Properties predicted by machine learning.

Compound; Method; Remark; Result
amorphous Ta1O1.82N0.45 on InAs; ML-r2SCAN with hybrid band edges; "a learned potential made the glass; this method failed a lab check"; conduction band offset Ec(Ta₁O₁.₈₂N₀.₄₅) − Ec(InAs) 2.21 eV
amorphous Zr0.9Si0.1O2 on Ge; ML-r2SCAN with hybrid band edges; "a learned potential made the glass; this method failed a lab check"; conduction band offset Ec(Zr₀.₉Si₀.₁O₂) − Ec(Ge) 2.26 eV
amorphous Si₀.₆Dy₀.₄O₁.₈/monolayer WS₂ gate stack; ML-r2SCAN with hybrid band edges; "a learned potential made the glass; this method failed a lab check; 4f levels left out"; conduction band offset Ec(Si₀.₆Dy₀.₄O₁.₈) − Ec(WS₂) 2.46 eV
amorphous Al0.7Si0.3O1N0.43 on GaN; ML-r2SCAN with hybrid band edges; "a learned potential made the glass; this method failed a lab check"; conduction band offset Ec(Al₀.₇Si₀.₃O₁N₀.₄₃) − Ec(GaN) 2.58 eV
amorphous Sc₂Hf₂O₇/GaN gate stack; ML-r2SCAN with hybrid band edges; "a learned potential made the glass; this method failed a lab check"; conduction band offset Ec(Sc₂Hf₂O₇) − Ec(GaN) 1.80 eV
amorphous Sm0.6Al0.4O0.91N0.39 on 4H-SiC; ML-r2SCAN with hybrid band edges; "a learned potential made the glass; this method failed a lab check; 4f levels left out"; conduction band offset Ec(Sm₀.₆Al₀.₄O₀.₉₁N₀.₃₉) − Ec(4H-SiC) 0.11 eV
amorphous Zr₀.₈Ge₀.₂O₂/GaN gate stack; ML-r2SCAN with hybrid band edges; "a learned potential made the glass; this method failed a lab check"; conduction band offset Ec(Zr₀.₈Ge₀.₂O₂) − Ec(GaN) 1.51 eV
amorphous Si₀.₇La₀.₃O₁.₁₃N₀.₄₈/GaN gate stack; ML-r2SCAN with hybrid band edges; "a learned potential made the glass; this method failed a lab check"; conduction band offset Ec(Si₀.₇La₀.₃O₁.₁₃N₀.₄₈) − Ec(GaN) 2.59 eV
amorphous Si0.8N0.2O2.1 on GaAs; ML-r2SCAN with hybrid band edges; "a learned potential made the glass; this method failed a lab check"; conduction band offset Ec(Si₀.₈N₀.₂O₂.₁) − Ec(GaAs) 3.44 eV
amorphous Pr₂O₃/GaAs gate stack; ML-r2SCAN with hybrid band edges; "a learned potential made the glass; this method failed a lab check; 4f levels left out"; conduction band offset Ec(Pr₂O₃) − Ec(GaAs) 1.71 eV
amorphous Ti0.7Pr0.3O1.85 on GaN; ML-r2SCAN with hybrid band edges; "a learned potential made the glass; this method failed a lab check; 4f levels left out"; conduction band offset Ec(Ti₀.₇Pr₀.₃O₁.₈₅) − Ec(GaN) 0.95 eV
amorphous Ba0.9Ga0.1O1.05 on 4H-SiC; ML-r2SCAN with hybrid band edges; "a learned potential made the glass; this method failed a lab check"; conduction band offset Ec(Ba₀.₉Ga₀.₁O₁.₀₅) − Ec(4H-SiC) -0.37 eV
amorphous Al₀.₅Mg₀.₅O₀.₉₁N₀.₂₃/4H-SiC gate stack; ML-r2SCAN with hybrid band edges; "a learned potential made the glass; this method failed a lab check"; conduction band offset Ec(Al₀.₅Mg₀.₅O₀.₉₁N₀.₂₃) − Ec(4H-SiC) 0.17 eV
amorphous In₀.₇Ge₀.₃O₂.₃₅/4H-SiC gate stack; ML-r2SCAN with hybrid band edges; "a learned potential made the glass; this method failed a lab check"; conduction band offset Ec(In₀.₇Ge₀.₃O₂.₃₅) − Ec(4H-SiC) -1.75 eV
amorphous Sc₀.₈Zn₀.₂O₁.₄/monolayer WS₂ gate stack; ML-r2SCAN with hybrid band edges; "a learned potential made the glass; this method failed a lab check"; conduction band offset Ec(Sc₀.₈Zn₀.₂O₁.₄) − Ec(WS₂) 2.24 eV
amorphous Y₀.₈Hf₀.₂O₀.₉₇N₀.₄₂/GaN gate stack; ML-r2SCAN with hybrid band edges; "a learned potential made the glass; this method failed a lab check"; conduction band offset Ec(Y₀.₈Hf₀.₂O₀.₉₇N₀.₄₂) − Ec(GaN) 1.00 eV
amorphous Al0.8Ga0.2O1.29N0.14 on 4H-SiC; ML-r2SCAN with hybrid band edges; "a learned potential made the glass; this method failed a lab check"; conduction band offset Ec(Al₀.₈Ga₀.₂O₁.₂₉N₀.₁₄) − Ec(4H-SiC) 0.26 eV
amorphous TiZrO₄/Si₃Ge gate stack; ML-r2SCAN with hybrid band edges; "a learned potential made the glass; this method failed a lab check"; conduction band offset Ec(TiZrO₄) − Ec(Si₃Ge) 0.65 eV
amorphous Dy2Zr2O7 on GaN; ML-r2SCAN with hybrid band edges; "a learned potential made the glass; this method failed a lab check; 4f levels left out"; conduction band offset Ec(Dy₂Zr₂O₇) − Ec(GaN) 1.46 eV
amorphous Dy₀.₆Ga₀.₄O₁.₅/GaN gate stack; ML-r2SCAN with hybrid band edges; "a learned potential made the glass; this method failed a lab check; 4f levels left out"; conduction band offset Ec(Dy₀.₆Ga₀.₄O₁.₅) − Ec(GaN) 1.05 eV
amorphous Si₀.₉Mg₀.₁O₁.₉/GaP gate stack; ML-r2SCAN with hybrid band edges; "a learned potential made the glass; this method failed a lab check"; conduction band offset Ec(Si₀.₉Mg₀.₁O₁.₉) − Ec(GaP) 3.21 eV
amorphous Dy2Si2O7 on SiGe; ML-r2SCAN with hybrid band edges; "a learned potential made the glass; this method failed a lab check; 4f levels left out"; conduction band offset Ec(Dy₂Si₂O₇) − Ec(SiGe) 2.70 eV
amorphous Si₀.₈Nd₀.₂O₁.₈/monolayer MoSe₂ gate stack; ML-r2SCAN with hybrid band edges; "a learned potential made the glass; this method failed a lab check; 4f levels left out"; conduction band offset Ec(Si₀.₈Nd₀.₂O₁.₈) − Ec(MoSe₂) 2.41 eV
amorphous B₀.₇Y₀.₃O₀.₉₁N₀.₃₉/GaN gate stack; ML-r2SCAN with hybrid band edges; "a learned potential made the glass; this method failed a lab check"; conduction band offset Ec(B₀.₇Y₀.₃O₀.₉₁N₀.₃₉) − Ec(GaN) 2.84 eV
amorphous Ti₀.₇Al₀.₃O₁.₈₅/4H-SiC gate stack; ML-r2SCAN with hybrid band edges; "a learned potential made the glass; this method failed a lab check"; conduction band offset Ec(Ti₀.₇Al₀.₃O₁.₈₅) − Ec(4H-SiC) -0.23 eV
amorphous Al₀.₉Ti₀.₁O₂/GaN gate stack; ML-r2SCAN with hybrid band edges; "a learned potential made the glass; this method failed a lab check"; conduction band offset Ec(Al₀.₉Ti₀.₁O₂) − Ec(GaN) 2.22 eV
amorphous InNdO3 on GaN; ML-r2SCAN with hybrid band edges; "a learned potential made the glass; this method failed a lab check; 4f levels left out"; conduction band offset Ec(InNdO₃) − Ec(GaN) -0.38 eV
amorphous B2Ca2O5 on InP; ML-r2SCAN with hybrid band edges; "a learned potential made the glass; this method failed a lab check"; conduction band offset Ec(B₂Ca₂O₅) − Ec(InP) 3.37 eV
amorphous Y₀.₉Ta₀.₁O₁.₆/4H-SiC gate stack; ML-r2SCAN with hybrid band edges; "a learned potential made the glass; this method failed a lab check"; conduction band offset Ec(Y₀.₉Ta₀.₁O₁.₆) − Ec(4H-SiC) 0.03 eV
amorphous Ta0.6Zn0.4O1.63N0.18 on SiGe; ML-r2SCAN with hybrid band edges; "a learned potential made the glass; this method failed a lab check"; conduction band offset Ec(Ta₀.₆Zn₀.₄O₁.₆₃N₀.₁₈) − Ec(SiGe) 1.15 eV
amorphous Y₀.₇Al₀.₃O₁.₀₉N₀.₂₇/GaN gate stack; ML-r2SCAN with hybrid band edges; "a learned potential made the glass; this method failed a lab check"; conduction band offset Ec(Y₀.₇Al₀.₃O₁.₀₉N₀.₂₇) − Ec(GaN) 1.36 eV
amorphous Si0.6Pr0.4O1.8 on monolayer MoS2; ML-r2SCAN with hybrid band edges; "a learned potential made the glass; this method failed a lab check; 4f levels left out"; conduction band offset Ec(Si₀.₆Pr₀.₄O₁.₈) − Ec(MoS₂) 3.10 eV